Machine-learning estimates, not calculations

Task: estimate the ML-predicted r²SCAN+rVV10 result for SrMg₂As₂(0001) grown on CdBr₂(0001) [4H polytype].
Answer: work of separation (WoS) 0.2 J/m²

Task: estimate the ML-predicted r²SCAN+rVV10 result for Pt₃Ge₂(001) grown on cubic La(111).
Answer: work of separation (WoS) 3.1 J/m²

Q: What does ML-predicted r²SCAN+rVV10 give for Pnnm NiSb2(101) on F-43m ZrCoBi(100) (remark: this method failed a lab check: work of separation)?
A: The work of separation (WoS) is 2 J/m².

Task: estimate the ML-predicted r²SCAN+rVV10 result for hexagonal GaN(11-20) grown on CaCN₂(01-12).
Answer: work of separation (WoS) 0.8 J/m²

Q: What does ML-predicted r²SCAN+rVV10 give for TiB₂(0001) grown on Sc₂C(0001)?
A: The work of separation (WoS) is 5.1 J/m².

Q: What does ML-predicted r²SCAN+rVV10 give for P63/mmc Cd(0001) on Fm-3m Li2Se(111) (remark: this method failed a lab check: work of separation)?
A: The work of separation (WoS) is 0.4 J/m².

Task: estimate the ML-predicted r²SCAN+rVV10 result for Ni(001)/Ti₂N(110) (remark: this method has passed no lab check, and failed one on pairs that react).
Answer: interfacial cleavage energy 4.2 J/m²

Task: estimate the ML-predicted r²SCAN+rVV10 result for SrY₂O₄(001) grown on SnTe(100).
Answer: work of separation (WoS) 0.7 J/m²

Task: estimate the ML-predicted r²SCAN+rVV10 result for ScSe(100) grown on GaP(100) (remark: this method failed a lab check: work of separation).
Answer: work of separation (WoS) 1.2 J/m²

Q: What does ML-predicted r²SCAN+rVV10 give for TaNi₃(010) grown on GaSb(110) (remark: this method failed a lab check: work of separation)?
A: The work of separation (WoS) is 2.9 J/m².

Task: estimate the ML-predicted r²SCAN+rVV10 result for ZnTe(110) grown on BaF₂(110).
Answer: work of separation (WoS) 0.6 J/m²

Q: What does ML-predicted r²SCAN+rVV10 give for Ti₆Ge₅(010) grown on Ho(0001)?
A: The work of separation (WoS) is 3 J/m².

Task: estimate the ML-predicted r²SCAN+rVV10 result for Hf₃Ge₂(110) grown on Al(111).
Answer: work of separation (WoS) 2.9 J/m²

Q: What does ML-predicted r²SCAN+rVV10 give for CrO₂(110) grown on Zr₅Te₆(10-11)?
A: The work of separation (WoS) is 1.6 J/m².

Task: estimate the ML-predicted r²SCAN+rVV10 result for SnO(001) grown on Sr₄As₂O(001).
Answer: work of separation (WoS) 0.4 J/m²

Task: estimate the ML-predicted r²SCAN+rVV10 result for SiS₂(100) grown on Mg₂PN₃(100).
Answer: work of separation (WoS) 0.3 J/m²

Q: What does ML-predicted r²SCAN+rVV10 give for ScGe(001) grown on Sb₂Te(0001)?
A: The work of separation (WoS) is 0.8 J/m².

Q: What does ML-predicted r²SCAN+rVV10 give for ScNi₂(111) grown on TaO₂(100)?
A: The work of separation (WoS) is 2.6 J/m².

Task: estimate the ML-predicted r²SCAN+rVV10 result for Ru₇B₃(10-10) grown on MgCO₃(10-14) (remark: this method failed a lab check: work of separation).
Answer: work of separation (WoS) 1 J/m²

Q: What does ML-predicted r²SCAN+rVV10 give for Ir(111) grown on Ar(100) (remark: this method failed a lab check: work of separation)?
A: The work of separation (WoS) is 0.3 J/m².

Q: What does ML-predicted r²SCAN+rVV10 give for tetragonal YSi₂(103) grown on Rh(100)?
A: The work of separation (WoS) is 5.2 J/m².

Q: What does ML-predicted r²SCAN+rVV10 give for Mo(100) grown on NiAl(110)?
A: The work of separation (WoS) is 3.8 J/m².

Q: What does ML-predicted r²SCAN+rVV10 give for Fd-3m LaMg2(111) on P-62m Pd2Si(10-10)?
A: The work of separation (WoS) is 3.1 J/m².

Task: estimate the ML-predicted r²SCAN+rVV10 result for TbMg(110) grown on Rh(111).
Answer: work of separation (WoS) 4.3 J/m²

Task: estimate the ML-predicted r²SCAN+rVV10 result for PtGe(001) grown on cubic C(111) (remark: this method failed a lab check: work of separation).
Answer: work of separation (WoS) 3.4 J/m²

Task: estimate the ML-predicted r²SCAN+rVV10 result for LiPd(10-10) grown on RbHoSe₂(10-14) (remark: this method failed a lab check: work of separation).
Answer: work of separation (WoS) 1.2 J/m²

Q: What does ML-predicted r²SCAN+rVV10 give for PdGa(110) grown on CoSn₂(100)?
A: The work of separation (WoS) is 2.2 J/m².

Q: What does ML-predicted r²SCAN+rVV10 give for Fm-3m Rh2P(111) on P63/mmc Pt2B(0001)?
A: The work of separation (WoS) is 3.1 J/m².

Task: estimate the ML-predicted r²SCAN+rVV10 result for I4/m Nb4N5(001) on P3221 CaIr2P2(10-10) (remark: this method failed a lab check: work of separation).
Answer: work of separation (WoS) 1.9 J/m²

Q: What does ML-predicted r²SCAN+rVV10 give for R-3 MgPSe3(0001) on R-3m CsICl2(01-12)?
A: The work of separation (WoS) is 0.2 J/m².

Q: What does ML-predicted r²SCAN+rVV10 give for ScPt(110) grown on Co₃O₄(110) (remark: this method failed a lab check: work of separation)?
A: The work of separation (WoS) is 4.4 J/m².

Q: What does ML-predicted r²SCAN+rVV10 give for rhombohedral Al₂O₃(0001) grown on CaAgP(10-10)?
A: The work of separation (WoS) is 1.9 J/m².